Estimated by a model fitted to DFT

surrogate hybrid DFT (HSE06) run on monoclinic hafnium oxide, P at the Hf position neighboring S at the O position finished: binding energy (positive if they attract) (Fermi level at the conduction band's bottom) = 1.4 eV
ML-estimated hybrid DFT (HSE06) run on α-gallium nitride, Ga vacancy neighboring an interstitial O atom finished: binding energy (positive if they attract) (between neutral defects) = 2.42 eV
surrogate hybrid DFT (HSE06) run on 4H-silicon carbide (P6_3mc), Te at the Si position neighboring a C vacancy finished: binding energy (positive if they attract) (between neutral defects) = 4.19 eV
surrogate hybrid DFT (HSE06) run on theta-alumina, Mo at the Al position neighboring an interstitial Cl atom (remark: shallow levels aren't counted) finished: transition level above valence band (-1/-2) = 6.17 eV
surrogate hybrid DFT (HSE06) run on α-quartz SiO2 (P3221), Sn on Si's site next to interstitial Cr finished: binding energy (positive if they attract) (Sn_Si(-1) + Cr_i(0) → Sn_Si–Cr_i(-1)) = 1.11 eV
ML-hybrid DFT (HSE06) run on zinc-blende gallium phosphide (F-43m), S at the P position neighboring W at the Ga position (remark: shallow levels aren't counted) finished: transition level above valence band (+2/+1) = 0.92 eV
surrogate hybrid DFT (HSE06) run on beta-gallium oxide, As at the O position neighboring an interstitial Ni atom (remark: shallow levels aren't counted) finished: transition level above valence band (+1/0) = 2.94 eV
surrogate hybrid DFT (HSE06) run on InGaZnO4 (P2/m), Si on Ga's site next to Sr on Ga's site, an ordered alloy (remark: shallow levels aren't counted) finished: transition level above valence band (+2/+1) = 0.14 eV
surrogate hybrid DFT (HSE06) run on monoclinic zirconia (P2_1/c), diffusion of interstitial Cd, doubly positive finished: migration barrier = 2.25 eV
surrogate DFT (r2SCAN) run on β-silicon nitride (P6_3/m), diffusion of interstitial Pt, doubly positive finished: migration barrier = 0.64 eV
surrogate hybrid DFT (HSE06) run on diamond cubic silicon, substitutional Sn neighboring an interstitial vanadium atom (remark: shallow levels aren't counted) finished: transition level above valence band (+1/0) = 1.02 eV
ML-estimated hybrid DFT (HSE06) run on tetragonal strontium titanate, Ca at the Ti position neighboring an interstitial vanadium atom (remark: shallow levels aren't counted) finished: transition level above valence band (+1/0) = 2.03 eV
ML-DFT (r2SCAN) run on GaAs (F-43m), Mn migration by the interstitial mechanism, zinc-blende, charge +3 finished: migration barrier = 0.96 eV
estimated hybrid DFT (HSE06) run on hexagonal lanthanum oxide (P-3m1), diffusion of the Nb_La-V_La complex, singly negative finished: migration barrier = 2.07 eV